Estimates for ideal, clean interfaces

When CoPt(101) grown on Li(110) is calculated with ML-r2SCAN+rVV10, the work of separation is 2.7 J/m².

When Rh(111) on top of Ti-terminated Ti₅Si₃(0001) is calculated with ML-r2SCAN+rVV10 (remark: this method has passed no lab check, and failed one on pairs that react), the work of separation is 5.3 J/m².

When P21/m Pt6Si5(001) on R-3m MoB2(10-11) is calculated with ML-r2SCAN+rVV10, the work of separation is 3.9 J/m².

When CoAl(110) on top of MgB₂(10−11) is calculated with ML-r2SCAN+rVV10 (remark: this method has passed no lab check, and failed one on pairs that react), the work of separation is 3.3 J/m².

We ran ML-r2SCAN+rVV10 on Ni₂Si(001) grown on TaO₂(100) and found that its work of separation is 2 J/m².

When Tl(10-11) grown on CeO₂(111) is calculated with ML-r2SCAN+rVV10 (remark: this method failed a lab check: work of separation), the work of separation is 0.7 J/m².

We ran ML-r2SCAN+rVV10 on Ni(100) grown on Ag₂SO₄(111) (remark: this method failed a lab check: work of separation) and found that its work of separation is 1.5 J/m².

We ran ML-r2SCAN+rVV10 on P42/mnm TiO2(101) on Fm-3m Na2Se(111) and found that its work of separation is 0.4 J/m².

We ran ML-r2SCAN+rVV10 on Re(0001) on top of BaO-terminated BaTiO₃(001) (remark: this method failed a lab check: a work of adhesion's change between two substrates) and found that its work of separation is 0.8 J/m².

We ran ML-r2SCAN+rVV10 on I41md NbAs(101) on R-3m KNdS2(0001) (remark: this method failed a lab check: work of separation) and found that its work of separation is 0.5 J/m².

We ran ML-r2SCAN+rVV10 on I-42d AgInSe2(110) on F-43m TiNiSn(110) and found that its work of separation is 2 J/m².

We ran ML-r2SCAN+rVV10 on Pt₂Si(100) grown on Mo₃B₂(100) and found that its work of separation is 3.9 J/m².

When P4/nmm PaAs2(001) on C2/c Cu6Sn5(110) is calculated with ML-r2SCAN+rVV10, the work of separation is 1.3 J/m².

When CuZn(110) on top of rutile-type TiO₂(110) is calculated with ML-r2SCAN+rVV10 (remark: this method failed a lab check: a work of adhesion's change between two substrates), the work of separation is 1.1 J/m².

We ran ML-r2SCAN+rVV10 on P4/nmm BiOI(001) on Pbca PdSe2(001) and found that its work of separation is 0.3 J/m².

We ran ML-r2SCAN+rVV10 on K₂SO₄(100) grown on AgScO₂(0001) and found that its work of separation is 1 J/m².

We ran ML-r2SCAN+rVV10 on Y₃Ge₄(001) grown on Y₂C(0001) and found that its work of separation is 2.1 J/m².

When P-4m2 AlGaAs2(001) [zincblende (100)] on Cmcm AgCuS(110) is calculated with ML-r2SCAN+rVV10, the work of separation is 1.1 J/m².

When Ba₂ZnSb₂(010) grown on Cu₂HgSiTe₄(110) is calculated with ML-r2SCAN+rVV10, the work of separation is 0.8 J/m².

When Zr₅Al₃C(0001) grown on SrCl₂(111) is calculated with ML-r2SCAN+rVV10 (remark: this method failed a lab check: work of separation), the work of separation is 0.8 J/m².

We ran ML-r2SCAN+rVV10 on trigonal SiO₂(01-11) grown on LaNbO₄(110) and found that its work of separation is 2.2 J/m².

We ran ML-r2SCAN+rVV10 on Ni₅Ge₃(100) grown on BaS(100) (remark: this method failed a lab check: work of separation) and found that its work of separation is 1.6 J/m².

We ran ML-r2SCAN+rVV10 on Pm-3m Ti3InN(110) on P4/nmm Ta2Se(001) and found that its work of separation is 2 J/m².

When MgSe(100) grown on SnF₃(100) is calculated with ML-r2SCAN+rVV10, the work of separation is 0.5 J/m².

When P63/mmc MnAs(10-11) on C2/c LuNbO4(010) is calculated with ML-r2SCAN+rVV10 (remark: this method failed a lab check: work of separation), the work of separation is 0.7 J/m².

We ran ML-r2SCAN+rVV10 on Ru(0001) grown on Bi₂Ir₂O₇(100) and found that its work of separation is 2 J/m².

We ran ML-r2SCAN+rVV10 on Co₂MnSi(110) grown on KH(110) (remark: this method failed a lab check: work of separation) and found that its work of separation is 1.3 J/m².

We ran ML-r2SCAN+rVV10 on La₂O₂Se(01-11) grown on cubic CdS(110) and found that its work of separation is 0.8 J/m².

We ran ML-r2SCAN+rVV10 on Ti₃AlN(110) grown on Mo₅Si₃(110) and found that its work of separation is 4.3 J/m².

When body-centered cubic W(110) grown on SrCuAs(10-10) is calculated with ML-r2SCAN+rVV10 (remark: this method failed a lab check: work of separation), the work of separation is 2.1 J/m².

We ran ML-r2SCAN+rVV10 on Co₂B(110) grown on hexagonal YSi₂(11-20) and found that its work of separation is 4.2 J/m².

When MgSc₂S₄(110) grown on Rb₂PbCl₆(110) is calculated with ML-r2SCAN+rVV10, the work of separation is 0.4 J/m².